Machine-learning estimates, not calculations

ML-estimated r2SCAN+rVV10 run on Pnnm RuP2(101) on Fdd2 Sr3As4(110) finished: separation work = 1.37 J/m2
ML-estimated r2SCAN+rVV10 run on KPrO₂ (10-14) with a Zr₂Ni (101) overlayer (remark: this method failed a lab check: work of separation) finished: separation work = 1.13 J/m2
ML-estimated r2SCAN+rVV10 run on YNiBi (110) with a TmMg (110) overlayer (remark: this method failed a lab check: work of separation) finished: separation work = 2.15 J/m2
ML-estimated r2SCAN+rVV10 run on BaGeF₆ (11-20) with a δ-NbN (100) overlayer (remark: this method failed a lab check: work of separation) finished: separation work = 1.06 J/m2
ML-estimated r2SCAN+rVV10 run on TiSi₂ (001) (Cmcm) with a CuAu (110) overlayer finished: separation work = 2.63 J/m2
ML-estimated r2SCAN+rVV10 run on CuScS₂ (11-20) with an AgInS₂ (101) overlayer finished: separation work = 0.89 J/m2
ML-estimated r2SCAN+rVV10 run on CuSe₂ (010) with a Ti (0001) overlayer finished: separation work = 4.17 J/m2
ML-estimated r2SCAN+rVV10 run on CuAu (101)/Co-terminated FeSi-structured CoSi (111) interface (remark: this method has passed no lab check, and failed one on pairs that react) finished: ideal work of separation (W_sep) = 2.55 J/m2
ML-estimated r2SCAN+rVV10 run on V (110)/fluorite-structured NiSi₂ (111) interface (remark: this method has passed no lab check, and failed one on pairs that react) finished: ideal work of separation (W_sep) = 4.03 J/m2
ML-estimated r2SCAN+rVV10 run on Ag (100) with a Pd₄Se (110) overlayer finished: separation work = 2.89 J/m2
ML-estimated r2SCAN+rVV10 run on Fm-3m Ca(100) on Fm-3m Li2O(111) (remark: this method failed a lab check: work of separation) finished: separation work = 0.29 J/m2
ML-estimated r2SCAN+rVV10 run on Ce (001)/Pt-terminated delafossite-structured PtCoO₂ (0001) interface (remark: this method has passed no lab check, and failed one on pairs that react) finished: ideal work of separation (W_sep) = 5.7 J/m2
ML-estimated r2SCAN+rVV10 run on VFeSb (110) with an AgCuS (010) overlayer finished: separation work = 2.03 J/m2
ML-estimated r2SCAN+rVV10 run on P63/mmc Re(10-10) on P42/mnm Ti2N(110) finished: separation work = 4.85 J/m2
ML-estimated r2SCAN+rVV10 run on SrCaSi (100) with a TaB₂ (10-11) overlayer (remark: this method failed a lab check: work of separation) finished: separation work = 1.29 J/m2
ML-estimated r2SCAN+rVV10 run on hexagonal MoS₂ (0001) with a MgPSe₃ (0001) overlayer finished: separation work = 0.27 J/m2